Estimated by a model fitted to DFT

a P6_3/mmc AlTi4N3(0001)/C2/c LiTa3O8(110) stack was studied in estimated r²SCAN+rVV10 (remark: this method failed a lab check: work of separation), where its work of separation equals 2.62 J/m².

a Pm-3n W(110)/Pbam Pb3O4(100) stack was studied in estimated r²SCAN+rVV10 (remark: this method failed a lab check: work of separation), where its work of separation equals 3.22 J/m².

a F-43m CdS(110)/P-4m2 HgCdTe2(100) [zincblende (110)] stack was studied in estimated r²SCAN+rVV10, where its work of separation equals 0.3 J/m².

Im-3m Mo(110) on P6/mmm ZrB2(10-11) was studied in estimated r²SCAN+rVV10, where its work of separation equals 4.72 J/m².

Within estimated r²SCAN+rVV10, P-3m1 CaMg2N2(0001) on F-43m SiC(111)B is found to have a work of separation of 2.69 J/m².

Within estimated r²SCAN+rVV10, a Pnma CaZrO3(001)/Pm-3m KZnF3(110) stack is found to have a work of separation of 2.15 J/m².

a Ca(001) coating on N-terminated Ti3AlN(111) (antiperovskite structure) was studied in estimated r²SCAN+rVV10 (remark: this method has passed no lab check, and failed one on pairs that react), where its work of separation equals 2.03 J/m².

a Sr(111) coating on TaN-terminated Ta2N(10−11) (ε-Fe2N structure) was studied in estimated r²SCAN+rVV10 (remark: this method has passed no lab check, and failed one on pairs that react), where its work of separation equals 1.74 J/m².